# Values estimated by a neural network for real and hypothetical materials

Q: What does ML-DFT (r2SCAN) give for a neutral Ag vacancy in PrAgGe (P63mc) (Ag-rich)?
A: The defect formation energy is 0.74 eV.

Task: estimate the ML-DFT (r2SCAN) result for a neutral S vacancy defect in CdAl₄Sb₄S (R3m) (S-rich).
Answer: defect formation energy 3.45 eV

Task: estimate the ML-r2SCAN+rVV10 result for a neutral S vacancy defect in Ca₄Cd₂Sb₂S₃ (P3̄m1) (S-rich).
Answer: defect formation energy 5.22 eV

Task: estimate the ML-DFT (r2SCAN) result for a neutral Sr vacancy defect in SrTi₄O₈ (C2/m) (Sr-rich).
Answer: defect formation energy 4.35 eV

Q: What does ML-r2SCAN+rVV10 give for a neutral Te vacancy defect in LiCd₂AlTe₄ (I4̄2m) (Te-rich)?
A: The defect formation energy is 2.86 eV.

Task: estimate the ML-r2SCAN+rVV10 result for a neutral Mn vacancy defect in Mn₇F₁₂ (P2/m) (Mn-rich).
Answer: defect formation energy 2.39 eV

Q: What does ML-DFT (r2SCAN) give for a neutral O vacancy defect in Ca₈TaNb₇O₂₄(O₂)₄ (P1) (O-rich)?
A: The defect formation energy is 0.24 eV.

Q: What does ML-DFT (r2SCAN) give for a neutral Ge vacancy defect in La₈Ge₅Te (I4̄) (Ge-rich)?
A: The defect formation energy is 3.04 eV.